{"formula": "Sb3Be in contact with a-Al2O3", "xc": "ML-r²SCAN", "remark": "a learned potential made the glass", "work of separation with slabs frozen at the interface geometry [J m-2]": 1.04}
{"formula": "Zr3Hf in contact with a-SiO2", "xc": "ML-r²SCAN", "remark": "a learned potential made the glass", "work of separation with slabs frozen at the interface geometry [J m-2]": 3.17}
{"formula": "ReZr in contact with a-HfSiO4", "xc": "ML-r²SCAN", "remark": "a learned potential made the glass", "work of separation with slabs frozen at the interface geometry [J m-2]": 2.45}
{"formula": "largely disordered HfSr in contact with a-Al2O3, with 4.5 O/nm² at the interface", "xc": "ML-r²SCAN", "remark": "a learned potential made the glass", "work of separation with slabs frozen at the interface geometry [J m-2]": 3.11}
{"formula": "crystalline SbZrN2 in contact with a-ZrO2, with 7 O/nm² at the interface", "xc": "ML-r²SCAN", "remark": "a learned potential made the glass", "work of separation with slabs frozen at the interface geometry [J m-2]": 3.85}
{"formula": "largely disordered Mg3Ba on amorphous SiO2", "xc": "ML-r²SCAN", "remark": "a learned potential made the glass", "work of separation with slabs frozen at the interface geometry [J m-2]": 2.30}
{"formula": "ScCa in contact with a-HfO2", "xc": "ML-r²SCAN", "remark": "a learned potential made the glass", "work of separation with slabs frozen at the interface geometry [J m-2]": 3.34}
{"formula": "crystalline Ag3W in contact with a-HfO2, with 7 O/nm² at the interface", "xc": "ML-r²SCAN", "remark": "a learned potential made the glass", "work of separation with slabs frozen at the interface geometry [J m-2]": 2.86}
{"formula": "crystalline Zr3TiMg4 in contact with a-HfSiO4", "xc": "ML-r²SCAN", "remark": "a learned potential made the glass", "work of separation with slabs frozen at the interface geometry [J m-2]": 2.09}
{"formula": "WAu in contact with a-HfO2", "xc": "ML-r²SCAN", "remark": "a learned potential made the glass", "work of separation with slabs frozen at the interface geometry [J m-2]": 1.02}
{"formula": "crystalline RuAu in contact with a-HfO2", "xc": "ML-r²SCAN", "remark": "a learned potential made the glass", "work of separation with slabs frozen at the interface geometry [J m-2]": 1.09}
{"formula": "AuTi in contact with a-ZrO2", "xc": "ML-r²SCAN", "remark": "a learned potential made the glass", "work of separation with slabs frozen at the interface geometry [J m-2]": 3.03}